ML estimates for possibly hypothetical materials (not calculations):

[ML-r2SCAN+rVV10] amorphous 57SrO–43ZrO2 (mol%) (remark: a learned potential made the glass): mass density = 4.75 g cm⁻³
[ML-r2SCAN+rVV10] Ni4Pd in R-3m, (01-15) surface: specific surface energy = 2.24 J m⁻²
[ML-DFT (r2SCAN)] a-Co83B12N5 (remark: a learned potential made the glass; the modulus is about 15% above a fully relaxed glass's): Young modulus = 163 GPa
[ML-G0W0 with spin-orbit coupling] triclinic SrZrTiO5 in P1, triclinic: estimated VBM–CBM gap = 4.88 eV
[ML-r2SCAN+rVV10] tetragonal Tl5AgS8(112) in P-4, tetragonal: valence band maximum below the vacuum level = 5.25 eV
[ML-DFT (r2SCAN)] tetragonal Nb2CoOsSn2 in I-42d, tetragonal: unscreened plasma frequency = 2.09 eV
[ML-r2SCAN+rVV10] amorphous 81SnO2–12SiO2–7ZrO2 (mol%) (remark: a learned potential made the glass): Young modulus = 118 GPa
[ML-DFT (r2SCAN)] cubic Sc4NiZn in F-43m, cubic: heat of formation = -0.32 eV atom⁻¹
[ML-DFT (r2SCAN)] hexagonal HfSc7O3 in P6_3mc, hexagonal: estimated VBM–CBM gap = 0.00 eV
[ML-DFT (r2SCAN)] rhombohedral ScTi2Mn9 in R-3m, rhombohedral: unscreened plasma frequency = 1.51 eV
[an ML model of a dielectric-dependent hybrid with spin–orbit coupling] SrHfO3/KTaO3 heterostructure grown on PbSnO3(001) (remark: this method failed a lab check): valence band lineup (SrHfO3 measured from KTaO3) = -0.45 eV
[ML-r2SCAN with HSE06 band edges] NiZn on c-BN(001) (remark: this method failed a lab check): Schottky barrier to the conduction band = 3.35 eV
[ML-DFT (r2SCAN)] half-Heusler LiAlGe: optical dielectric constant = 14.0
[ML-hybrid DFT (HSE06)] tetragonal LiAlSiS4 in P-42c, tetragonal: estimated VBM–CBM gap = 4.10 eV
[an ML model of the study of adsorption in HSE06+D4 (starting from r2SCAN's structures)] tetragonal TiVZn4(113) in P4/mmm, tetragonal: adsorption energy of sulfur from HSE06 with the D4 dispersion correction = -2.87 eV
[ML-r2SCAN+rVV10] Na (110)/HfSiO4 (100) interface (remark: this method failed a lab check): work of separation = 0.67 J m⁻²